Machine-learning estimates, not calculations

θ-Al2O3, Ca_Al-Li_i complex | ML-HSE06 (remark: shallow levels aren't counted) | +1/0 charge-state transition energy above the VBM: 0.46 eV
monoclinic HfO2 [P21/c], Al_Hf-P_Hf complex | ML-estimated HSE06 (remark: shallow levels aren't counted) | -2/-4 level, VBM-referenced: 5.24 eV